Estimated by a model fitted to DFT

[ML-estimated HSE06] monoclinic HfO2, interstitial Na paired with interstitial Mn (remark: shallow levels aren't counted): trap level Et − Ev (-1/-2) = 5.67 eV
[estimated HSE06] rutile SnO2 (P42/mnm), C on Sn's site next to Sb on Sn's site (remark: shallow levels aren't counted): trap level Et − Ev (+2/+1) = 0.29 eV
[ML-HSE06] 4H-SiC, Bi atom occupying a C lattice site paired with a Be atom occupying a Si lattice site (remark: shallow levels aren't counted): trap level Et − Ev (+1/0) = 0.61 eV
[surrogate HSE06] wurtzite GaN (P63mc), Y on Ga's site next to interstitial Cl (remark: shallow levels aren't counted): trap level Et − Ev (0/-1) = 2.46 eV
[ML-predicted HSE06] zinc blende GaAs, I atom occupying an As lattice site paired with a C atom occupying a Ga lattice site (remark: shallow levels aren't counted): trap level Et − Ev (+3/+2) = 0.24 eV
[surrogate HSE06] anatase TiO2 (I4_1/amd, no. 141), interstitial Mn paired with the O vacancy (remark: shallow levels aren't counted): trap level Et − Ev (+6/+5) = 1.53 eV
[surrogate HSE06] wurtzite AlN (P63mc), vacancy of N next to interstitial K (remark: shallow levels aren't counted): trap level Et − Ev (+4/+2) = 0.36 eV
[ML-estimated HSE06] bixbyite In2O3 (Ia-3), Ba on In's site next to interstitial O (remark: shallow levels aren't counted): trap level Et − Ev (0/-1) = 1.58 eV
[ML-estimated HSE06] β-Si3N4, interstitial Be paired with a Mg atom occupying a Si lattice site (remark: shallow levels aren't counted): trap level Et − Ev (+1/0) = 0.24 eV
[surrogate HSE06] zinc blende CdTe (F-43m, no. 216), interstitial Cu paired with the Te vacancy (remark: shallow levels aren't counted): trap level Et − Ev (+3/+1) = 0.6 eV
[ML-HSE06] 2H-MoS2 (P63/mmc), Si on S's site next to a vacancy of S (remark: shallow levels aren't counted): trap level Et − Ev (0/-1) = 0.66 eV
[ML-predicted HSE06] hexagonal La2O3, interstitial Cu paired with a Be atom occupying a La lattice site (remark: shallow levels aren't counted): trap level Et − Ev (+2/+1) = 0.97 eV
[ML-predicted HSE06] bixbyite Y2O3, W atom occupying an Y lattice site paired with a Ge atom occupying an Y lattice site (remark: shallow levels aren't counted): trap level Et − Ev (+4/+3) = 2.12 eV
[surrogate HSE06] 2H-WSe2, interstitial Na paired with a Be atom occupying a W lattice site (remark: shallow levels aren't counted): trap level Et − Ev (0/-1) = 0.18 eV
[surrogate HSE06] monoclinic ZrO2 (P21/c), Nb on Zr's site next to Ti on Zr's site (remark: shallow levels aren't counted): trap level Et − Ev (0/-1) = 4 eV
[ML-HSE06] HfZrO4 (Pc), Mg on Hf's site next to a vacancy of Hf, an ordered alloy (remark: shallow levels aren't counted): trap level Et − Ev (-4/-6) = 2.4 eV
[ML-predicted HSE06] c-BN, Zn atom occupying a B lattice site paired with a Be atom occupying a B lattice site (remark: shallow levels aren't counted): trap level Et − Ev (-1/-2) = 2.1 eV
[surrogate HSE06] zinc blende SiGe (F-43m, no. 216), interstitial K paired with a Se atom occupying a Si lattice site, ordered alloy structure (remark: shallow levels aren't counted): trap level Et − Ev (+2/+1) = 0.24 eV
[surrogate HSE06] zinc blende GaP, Ga self-interstitial paired with an As atom occupying a Ga lattice site (remark: shallow levels aren't counted): trap level Et − Ev (+3/+2) = 0.47 eV
[ML-predicted HSE06] copper oxide Cu2O (Pn-3m, no. 224), interstitial Cl paired with a N atom occupying an O lattice site (remark: shallow levels aren't counted): trap level Et − Ev (-1/-2) = 1.72 eV
[ML-predicted HSE06] theta-Al2O3, interstitial N paired with interstitial F (remark: shallow levels aren't counted): trap level Et − Ev (+1/0) = 1.51 eV
[estimated HSE06] β-Ga2O3 (C2/m, no. 12), interstitial Mn paired with interstitial Mn (remark: shallow levels aren't counted): trap level Et − Ev (+2/+1) = 3.33 eV
[ML-estimated HSE06] zircon (ZrSiO4), K atom occupying a Si lattice site paired with a C atom occupying a Zr lattice site (remark: shallow levels aren't counted): trap level Et − Ev (+3/+2) = 0.15 eV
[ML-estimated HSE06] C (Fd-3m, no. 227), substitutional P dopant paired with a substitutional Cl dopant (remark: shallow levels aren't counted): trap level Et − Ev (+3/+2) = 1.14 eV